Estimates for ideal, clean interfaces

When I4/mcm Hf2Si(101) on I-42d CuInSe2(101) is calculated with ML-r2SCAN+rVV10 (remark: this method failed a lab check: work of separation), the work of separation is 2.21 J m-2.
When a cubic rhodium (110)/orthorhombic indium monosulfide (100) stack is calculated with ML-r2SCAN+rVV10 (remark: this method failed a lab check: work of separation), the work of separation is 2.34 J m-2.
When osmium (0001) in contact with Si-terminated pentamolybdenum trisilicide (110) (W5Si3 structure) is calculated with ML-r2SCAN+rVV10 (remark: this method has passed no lab check, and failed one on pairs that react), the work of separation is 4.49 J m-2.
When an orthorhombic Cu2MgSiSe4 (010)/rhombohedral thorium(IV) nitride (0001) stack is calculated with ML-r2SCAN+rVV10, the work of separation is 1.05 J m-2.
When titanium (0001) in contact with zinc fluoride (110) (rutile structure) is calculated with ML-r2SCAN+rVV10 (remark: this method failed a lab check: a work of adhesion's change between two substrates), the work of separation is 2.33 J m-2.
We ran ML-r2SCAN+rVV10 on gold (111) in contact with molybdenum diboride (01−12) (rhombohedral molybdenum diboride structure) (remark: this method has passed no lab check, and failed one on pairs that react) and found that its work of separation is 2.83 J m-2.
We ran ML-r2SCAN+rVV10 on a trigonal Sb2Te (0001)/cubic LaMg3 (100) stack and found that its work of separation is 1.9 J m-2.
When a tetragonal ruthenium dioxide (101)/cubic nickel (111) stack is calculated with ML-r2SCAN+rVV10, the work of separation is 2.57 J m-2.